Crystal & Space group & Theory & Shear modulus [GPa] \\
\hline
Mn8Ir3Lu3 & Immm & ML-r²SCAN & 64 \\
In2MgSe2S2 & C2 & ML-r²SCAN+rVV10 & 16.8 \\
PuPb3O6 & R-3 & ML-r²SCAN+U & 21.2 \\
K2Y2O(SmO3)2 & R32 & ML-r²SCAN+U & 44.5 \\
Ga23Ge2Si23 & Pmm2 & ML-r²SCAN & 51 \\
MnCaSr3O6 & R-3c & ML-r²SCAN+U & 70 \\
TbPS & Pnma & ML-r²SCAN & 57 \\
Cu2RhHf3 & Cmmm & ML-r²SCAN & 43.7 \\